Machine-learned estimates follow: all values approximate what the named method would give, and none is a calculation or measurement. Some random noise has been added.

Our ML-estimated HSE06 hybrid DFT estimate of the binding energy (energy released when two neutral defects form a neutral pair) for the vanadium adatom next to the S monovacancy in single-layer molybdenum disulfide is 2.74 eV.
ML-estimated HSE06 hybrid DFT | a vanadium interstitial defect paired with Be on a lattice site in Si | binding energy (positive if they attract) (between neutral defects) | about 2.4 eV
With ML-estimated HSE06 hybrid DFT, the binding energy of the complex (neutral defects, positive = bound) for Cd on Zn's site next to Ge on Zn's site in zinc-blende ZnSe (F-43m) is 0.9 eV.
[ML-estimated HSE06 hybrid DFT] The binding energy (positive if they attract) (between neutral defects) for the C_O-N_i complex in cubic scandium(III) oxide (Ia-3, no. 206) is 4.7 eV.
In ML-estimated r2SCAN meta-GGA, the interface segregation energy (referenced to the dopant inside the semiconductor, negative if the best interface site attracts it) associated with a single Fe interstitial placed at the gadolinium disilicide-on-silicon (100) interface (remark: an idealized interface) is -3.28 eV.
The short answer is that the ML-estimated r2SCAN meta-GGA relaxed interfacial work of separation for the chromium (110)/β-silicon nitride-type silicon nitride (10-10) boundary decorated with an amount of O equivalent to 0.44 ML (remark: not checked against measurements) is about 1.8 J m-2.
Entry for the palladium-phosphorus pair (Pd_i–P_Si) in zinc-blende Si0.5Ge0.5 (ordered arrangement of the alloy atoms): ML-estimated HSE06 hybrid DFT binding energy of the complex for neutral defects (positive means attraction) = 0.5 eV.
The short answer is that the ML-estimated r2SCAN meta-GGA segregation energy (best interface site versus semiconductor bulk, negative values favour pile-up) for the Zr5Ge3/SiGe (100) interface with Be occupying one Si site (remark: an idealized interface) is -1.20 eV.
The ML-estimated r2SCAN meta-GGA value of the separation energy per unit area (after relaxation, impurity kept on the side that minimizes the energy) for iridium (001) on titanium nitride (001) with F at a dose of 5.0e14 cm^-2 where the two meet (remark: not checked against measurements) is about 0.3 J m-2.
This section concerns one F atom in an interstitial position at the buried interface of lithium (bcc)-covered germanium (100) (remark: an idealized interface), whose best-site segregation energy in ML-estimated r2SCAN meta-GGA is -1.8 eV.
The table lists the ML-estimated HSE06 hybrid DFT pairing energy (neutral pair from neutral constituents, positive = bound) for a pair made of a gallium vacancy and a substitutional tellurium impurity at the arsenic site ($\mathrm{V_{Ga}}$–$\mathrm{Te_{As}}$) in CuAu-I ordered In$_{0.5}$Ga$_{0.5}$As (an ordered alloy) as 1.8 eV.
With exchange and correlation described by ML-estimated HSE06 hybrid DFT, the incremental binding energy (separate cluster and interstitial minus the combined complex, all neutral) for interstitial Sc attached to the vacancy-dopant cluster As2V in diamond cubic Si is 2.92 eV.
With ML-estimated HSE06 hybrid DFT, the binding energy (positive if they attract) (between neutral defects) for interstitial Cu next to interstitial Na in zinc-blende SiGe (F-43m, an ordered alloy) is 0.97 eV.
Checked the ML-estimated HSE06 hybrid DFT interstitial detachment energy (cost of moving the added interstitial far from the cluster, all species neutral) for the complex formed when the S_i defect joins a complex of one vacancy and four Ga on adjoining lattice sites in diamond-cubic Ge (#227) and got about 5.9 eV.
